A fitted model's guesses for materials that may not exist (not first-principles results)

At the ML-r²SCAN level, the (10-14) surface of barium gallium oxide Ba3Ga4O9 (R-3m) shows a r²SCAN adsorption energy of O of 2.04 eV.
At the ML-RPBE level, the intermetallic MoZn7 (100) surface (Fm-3m) shows an adsorption energy of atomic nitrogen at the GGA-RPBE level of 0.04 eV.
At the ML-RPBE level, the intermetallic ZrRh2SnBi2 (001) surface (P-42m) shows an adsorption energy of atomic hydrogen at the GGA-RPBE level of -0.06 eV.
According to ML-r²SCAN, the intermetallic Pd5Ag2Bi (113) surface (Fmmm) has an energy of adsorption of OOH (r²SCAN meta-GGA) of 3.81 eV.
According to ML-RPBE, the (110) surface of AcPd2Zn (Fm-3m) has an adsorption energy of atomic nitrogen at the GGA-RPBE level of 0.09 eV.
At the ML-r²SCAN level, the intermetallic BiIr4 (001) surface (P21/c) shows a r²SCAN adsorption energy of N of 1.62 eV.
According to ML-RPBE, the (01-18) surface of InAl2GeSiAs3 (R3m) has an adsorption energy of atomic nitrogen at the GGA-RPBE level of 0.33 eV.
According to ML-RPBE, the Nd11Te8O8 (001) surface (P-4) has an E_ads of CO (RPBE) of -0.66 eV.
According to ML-RPBE, the (010) surface of hafnium titanium nitride Hf2TiN3 (Immm) has an adsorption energy of atomic hydrogen at the GGA-RPBE level of -0.29 eV.
According to ML-RPBE, the ordered Hf0.875Zr0.125N (100) surface (Fm-3m) has an adsorption energy of atomic nitrogen at the GGA-RPBE level of 0.24 eV.
According to ML-r²SCAN, the (010) surface of silver zinc indium sulfide AgZn2InS4 (Cm) has a r²SCAN adsorption energy of H of 0.65 eV.
At the ML-RPBE level, the (210) surface of titanium germanide TiGe (Pnma) shows an adsorption energy of atomic hydrogen at the GGA-RPBE level of 0.03 eV.
At the ML-RPBE level, the (11-21) surface of titanium carbide Ti2C (P-62m) shows an adsorption energy of atomic carbon at the GGA-RPBE level of 0.10 eV.
According to an ML model of the study of adsorption in HSE06 (starting from r²SCAN's structures), the intermetallic Y5Cu4Zn (001) surface (P4/mmm) has a ΔE_ads(CO) at the HSE06 level of -2.60 eV.
According to ML-RPBE, the intermetallic InTi3Ni4 (0001) surface (R-3m) has an adsorption energy of atomic sulfur at the GGA-RPBE level of -1.70 eV.
According to ML-r²SCAN, the intermetallic Zr2IrCu (010) surface (Pmc21) has an energy of adsorption of OH (r²SCAN meta-GGA) of -2.23 eV.